Surrogate-model predictions

## rhombohedral LaAlO₃, interstitial iron diffusion, neutral charge state
ML-estimated HSE06 results
migration barrier: 0.93 eV

## bixbyite In₂O₃, diffusion of the Sb_In-V_In complex, 1- charge state
surrogate r2SCAN results
migration barrier: 2.81 eV

## WSe2 (P63/mmc), As migration by the interstitial mechanism, bulk 2H, charge +1
ML-predicted r2SCAN results
migration barrier: 0.95 eV

## zinc-blende ZnTe, diffusion of the C_Te-V_Te complex, neutral charge state
ML-HSE06 results
migration barrier: 1.91 eV

## hexagonal La₂O₃, interstitial magnesium diffusion, neutral charge state
ML-HSE06 results
migration barrier: 0.82 eV

## fcc Rh, diffusion of the Nb_Rh-V_Rh complex
ML-estimated r2SCAN results
migration barrier: 1.82 eV

## 4H-SiC, interstitial vanadium diffusion, 1+ charge state
ML-estimated HSE06 results
migration barrier: 3.18 eV

## ordered zinc-blende Si₀.₅Ge₀.₅, interstitial lanthanum diffusion, 1+ charge state
surrogate HSE06 results
migration barrier: 1.86 eV